1L antimonene/Sn(100) | ML-r2SCAN+rVV10 with HSE06 band edges (remark: this method failed a lab check) | electron barrier: 0.74 eV
1L GeS/Sn(100) | ML-r2SCAN+rVV10 with HSE06 band edges (remark: this method failed a lab check) | electron barrier: 1.02 eV
monolayer BiOBr on PtTe2 | ML-r2SCAN+rVV10 with HSE06 band edges (remark: this method failed a lab check) | electron barrier: -0.28 eV
monolayer WSSe (Se side down) on PdBi2 | ML-r2SCAN+rVV10 with HSE06 band edges (remark: this method failed a lab check) | electron barrier: 0.66 eV
monolayer MoS2 on TaS2 | ML-r2SCAN+rVV10 with HSE06 band edges (remark: this method failed a lab check) | electron barrier: 1.71 eV
1L MoS₂/Td-WTe₂ | ML-r2SCAN+rVV10 with HSE06 band edges (remark: this method failed a lab check) | electron barrier: 0.52 eV
monolayer SnS2 on Cu3Au(111) | ML-r2SCAN+rVV10 with HSE06 band edges (remark: this method failed a lab check) | electron barrier: 0.18 eV
1L GaTe/AuIn₂(111) | ML-r2SCAN+rVV10 with HSE06 band edges (remark: this method failed a lab check) | electron barrier: 0.59 eV
1L BiOI/Zn(10-10) | ML-r2SCAN+rVV10 with HSE06 band edges (remark: this method failed a lab check) | electron barrier: -0.32 eV
1L phosphorene/Cu(100) | ML-r2SCAN+rVV10 with HSE06 band edges (remark: this method failed a lab check) | electron barrier: 0.42 eV
1L WSSe (S side down)/Os(0001) | ML-r2SCAN+rVV10 with HSE06 band edges (remark: this method failed a lab check) | electron barrier: 0.65 eV
1L SnSe₂/Rh(111) | ML-r2SCAN+rVV10 with HSE06 band edges (remark: this method failed a lab check) | electron barrier: 0.12 eV
1L SnO/AuAl₂(111) | ML-r2SCAN+rVV10 with HSE06 band edges (remark: this method failed a lab check) | electron barrier: 1.62 eV
monolayer BiOI on Tl(10-10) | ML-r2SCAN+rVV10 with HSE06 band edges (remark: this method failed a lab check) | electron barrier: -0.54 eV
1L PtSe₂/RhTe₂ | ML-r2SCAN+rVV10 with HSE06 band edges (remark: this method failed a lab check) | electron barrier: 0.83 eV
1L InSe/TaC(100) | ML-r2SCAN+rVV10 with HSE06 band edges (remark: this method failed a lab check) | electron barrier: -0.01 eV
1L BiOCl/Cd(0001) | ML-r2SCAN+rVV10 with HSE06 band edges (remark: this method failed a lab check) | electron barrier: -0.36 eV
1L PdSe₂/NiSi₂(111) | ML-r2SCAN+rVV10 with HSE06 band edges (remark: this method failed a lab check) | electron barrier: 0.98 eV
1L HfSe₂/HfN(100) | ML-r2SCAN+rVV10 with HSE06 band edges (remark: this method failed a lab check) | electron barrier: 0.13 eV
monolayer HfSe2 on Mg(10-10) | ML-r2SCAN+rVV10 with HSE06 band edges (remark: this method failed a lab check) | electron barrier: 0.16 eV
1L α-In₂Se₃ (tetrahedral In down)/Os(0001) | ML-r2SCAN+rVV10 with HSE06 band edges (remark: this method failed a lab check) | electron barrier: 0.13 eV
1L MoTe₂/Pd(100) | ML-r2SCAN+rVV10 with HSE06 band edges (remark: this method failed a lab check) | electron barrier: 0.86 eV
1L SnS/TiS₂ | ML-r2SCAN+rVV10 with HSE06 band edges (remark: this method failed a lab check) | electron barrier: 1.89 eV
1L ZrNCl/In(101) | ML-r2SCAN+rVV10 with HSE06 band edges (remark: this method failed a lab check) | electron barrier: 0.16 eV
monolayer GaS on Ir(100) | ML-r2SCAN+rVV10 with HSE06 band edges (remark: this method failed a lab check) | electron barrier: 1.04 eV
1L MoSSe (S side down)/PtTe | ML-r2SCAN+rVV10 with HSE06 band edges (remark: this method failed a lab check) | electron barrier: 0.55 eV
1L GaSe/WSi₂(110) | ML-r2SCAN+rVV10 with HSE06 band edges (remark: this method failed a lab check) | electron barrier: 0.68 eV
1L SnS/Ir(100) | ML-r2SCAN+rVV10 with HSE06 band edges (remark: this method failed a lab check) | electron barrier: 0.80 eV
monolayer PtSe2 on In(101) | ML-r2SCAN+rVV10 with HSE06 band edges (remark: this method failed a lab check) | electron barrier: 0.62 eV
1L WS₂/graphite | ML-r2SCAN+rVV10 with HSE06 band edges (remark: this method failed a lab check) | electron barrier: 0.71 eV
1L ZrS₃/Ru(10-10) | ML-r2SCAN+rVV10 with HSE06 band edges (remark: this method failed a lab check) | electron barrier: 0.17 eV
1L α-In₂Se₃ (tetrahedral In down)/Zr(0001) | ML-r2SCAN+rVV10 with HSE06 band edges (remark: this method failed a lab check) | electron barrier: 0.56 eV